Predictions of a model fitted to DFT for real and hypothetical materials

According to ML-r2SCAN+rVV10 with HSE06 band edges, the In(101)/Li2SiO3(100) interface has an electron Schottky barrier of 3.10 eV.
According to ML-r2SCAN+rVV10 with HSE06 band edges, the Rh(001)/MgAl2O4(001) interface has an electron Schottky barrier of 3.58 eV.